Estimates, from a fitted model

Columns: ML-estimated elastic constant c12 [GPa]; ML-estimated Debye temperature θ_D [K]
NaLi<sub>0.8</sub>K<sub>0.2</sub>SO<sub>4</sub> = 29 450
Cu0.96Au0.04 = 120 330
AsCl<sub>5</sub> = 4.4 150
Ga<sub>0.9</sub>In<sub>0.1</sub>P = 60 420
Ho<sub>4</sub>Si<sub>2</sub>Se<sub>0.3</sub>S<sub>2.7</sub>O<sub>7</sub> = 80 390
Ir<sub>0.8</sub>Mo<sub>0.2</sub> = 220 410
Rb0.4Cs0.6I = 5.8 110
KCsCl<sub>2</sub> = 7.9 180
V<sub>0.8</sub>Cr<sub>0.2</sub> = 130 400
Ni1.94Te0.06MnAl = 130 360
Ni3.04In0.044Al0.836Ta0.08 = 150 450
Rb<sub>2</sub>HgI<sub>4</sub> = 6.3 84
InAsS<sub>4</sub> = 3.7 200
Ba<sub>0.97</sub>Au<sub>0.03</sub> = 7.9 110
NbMoBr = 70 240
KLiSeO<sub>4</sub> = 23 310
Ni<sub>0.79</sub>Rh<sub>0.21</sub> = 160 420
AsPS<sub>4</sub> = 4.1 200
Al<sub>0.93</sub>Fe<sub>0.07</sub> = 46 510
Mo<sub>0.99</sub>W<sub>0.01</sub> = 160 450
Mn<sub>5</sub>Ni<sub>4</sub>Sb<sub>3</sub> = 90 280
cubic Ag<sub>0.43</sub>Au<sub>0.57</sub> (#225) = 130 190
rhombohedral Al<sub>3</sub>RhO<sub>6</sub> (#148) = 150 790
Fe<sub>0.2</sub>Mn<sub>0.8</sub> = 80 420